Estimated by a model fitted to DFT

| compound | functional | remark | work of separation [J/m2] |
|---|---|---|---|
| R-3 YI3(0001) on Pnma PbCl2(001) | ML-estimated r2SCAN+rVV10 | - | 0.2 |
| Fd-3m SrPd2(100) on Fm-3m Yb(110) | ML-estimated r2SCAN+rVV10 | - | 2.5 |
| Ta(110) on Al-ended V2AlC(0001) (211 MAX structure) | ML-estimated r2SCAN+rVV10 | this method has passed no lab check, and failed one on pairs that react | 4 |
| Yb(111) deposited on TiSi(110) | ML-estimated r2SCAN+rVV10 | - | 2.1 |